Machine-learning estimates, not calculations

cubic FeNi3(111) on face-centered cubic Ni(100)
functional: ML-estimated r2SCAN+rVV10
work of separation: 4.3 J/m²

hexagonal Ho(10-10) on orthorhombic FeP2(001)
functional: ML-estimated r2SCAN+rVV10
remark: this method failed a lab check: work of separation
work of separation: 3.8 J/m²

tetragonal NbPd3(101) on tetragonal Ba4As2O(101)
functional: ML-estimated r2SCAN+rVV10
remark: this method failed a lab check: work of separation
work of separation: 1.8 J/m²

hexagonal Hf2S(10-12) on orthorhombic ScGe(111)
functional: ML-estimated r2SCAN+rVV10
work of separation: 2.6 J/m²

CsCl-type TiRe(111) on orthorhombic Bi2O2S(110)
functional: ML-estimated r2SCAN+rVV10
remark: this method failed a lab check: work of separation
work of separation: 2.8 J/m²

Fm-3m LiI(110) on P-3m1 Ba3MgNb2O9(11-20)
functional: ML-estimated r2SCAN+rVV10
work of separation: 1 J/m²

tetragonal Ta3B2(110) on monoclinic LaTaO4(001)
functional: ML-estimated r2SCAN+rVV10
remark: this method failed a lab check: work of separation
work of separation: 2 J/m²

cubic Ca(100) on TiAl3-type NbGa3(001)
functional: ML-estimated r2SCAN+rVV10
work of separation: 2.1 J/m²